Estimates, from a fitted model

# ML-estimated Debye temperature [kelvin]
Ba0.6In0.4Pb2, 120
HoGaO3, 500
Lu7Ag2Te2 [Imm2], 190
ZrTiNd, 210
Sn0.9In0.2S0.8Se0.1, 210
hexagonal Fe2GeC [P63/mmc], 430
Mo3Ir2C, 390
Mg10Al3Cr3Pd10, 300